compound	space group	system	theory	remark	result
bismuth(01-12)/1L α-In2Se3 (tetrahedral indium down) contact	-	-	ML-r2SCAN+rVV10	-	rigid work of separation 0.28 J m⁻²
a-Al0.47La0.28Zr0.19Hf0.06O0.829N0.53	-	-	ML-r2SCAN+rVV10	a learned potential made the glass	modulus of elasticity 120 GPa
O8RbS2Tl	R32, rhombohedral	-	ML-HSE	-	electronic part of the relative permittivity (εel) 2.68
RbPrZnTe3	Cmcm	-	ML-DD-r2SCANH	4f levels left out	predicted bandgap 2.32 eV
gadolinium fluoride(10-10) surface	P6_3/mmc, hexagonal	from the bulk band edges	ML-HSE	-	E_vac − E_VBM 10.15 eV
cubic TbHg(100)/orthorhombic strontium metavanadate (001) interface	-	-	ML-r2SCAN+rVV10 with HSE06 band edges	this method failed a lab check; 4f levels left out	n-SBH 0.49 eV
HfOsV(11-21) surface	P3_112, trigonal	-	ML-r²SCAN	-	surface energy γ 2.79 J m⁻²
Sc6TePd2Se	C2/m	-	ML-r²SCAN	-	ΔEf -0.95 eV atom⁻¹
AsMnNi14	P4/mmm, tetragonal	-	ML-r²SCAN	-	intraband plasma frequency 3.92 eV
amorphous 49.1SnO2-17In2O3-30.4ZnO-3.5GeO2 (mol%)	-	-	ML-r²SCAN	a learned potential made the glass	εs 15.0
Y0.9In0.1Se1.5/InGaAs2 interface	-	-	ML-r2SCAN with hybrid band edges	a learned potential made the glass; this method failed a lab check	electron barrier height 1.79 eV
niobium diselenide/1L α-In2Se3 (tetrahedral indium down) contact	-	-	ML-r2SCAN+rVV10	-	rigid work of separation 0.24 J m⁻²
SiTaTc	Ima2, orthorhombic	-	ML-HSE	-	predicted bandgap 0.00 eV
N2SSr2(310) surface	C2/c, monoclinic	-	ML-r²SCAN	-	surface energy γ 0.57 J m⁻²
a-Ge28Ga61Te11	-	-	ML-r2SCAN with HSE06's shift	a learned potential made the glass; this method failed a lab check	predicted Tauc optical gap 0.60 eV
CoS3Sb	Pca2_1, orthorhombic	As_Sb center	an ML model of the study of a defect (r2SCAN+rVV10, against HSE06's band edges)	further charges may be stable	E_f(defect) at EF = (EV + EC)/2 for the most favorable chemical potentials 0.23 eV
platinum(100)/1L titanium trisulfide contact	-	-	ML-r2SCAN+rVV10 with HSE06 band edges	this method failed a lab check	n-SBH 0.18 eV
FeGa3Sc	Cmcm, orthorhombic	-	ML-r²SCAN	-	predicted bandgap 0.00 eV
NbAl4Ni12Ru3	P-3m1	(10-10) surface	an ML model of the study of adsorption in HSE06 (starting from r2SCAN+D4's structures)	-	HSE06 adsorption energy of CO -2.21 eV
TiC on H-terminated diamond(111)	-	-	ML-r2SCAN with HSE06 band edges	this method failed a lab check	n-SBH 4.85 eV
Ho4Ga3Co2Rh2	P-4m2	-	ML-r²SCAN	-	shear modulus μ 41.3 GPa
Fe50P39Hf11 amorphous alloy	-	-	ML-r²SCAN	a learned potential made the glass	density (d) 7.61 g/cm³
interface between chromium(110) and potassium chloride (110) (rock salt type)	-	-	ML-r2SCAN+rVV10 with HSE06 band edges	-	n-SBH 1.65 eV
BaHf4Lu2S12(0001) surface	P-3, trigonal	-	ML-r2SCAN+rVV10	-	surface energy γ 0.35 J m⁻²